Approximate values from a learned model for real and hypothetical materials (not first-principles results):

When the LiNbO3(11−20) (lithium niobate type)–Os(0001) interface is calculated with ML-r²SCAN+rVV10 (remark: this method failed a lab check), the work of separation is 1.63 J m-2.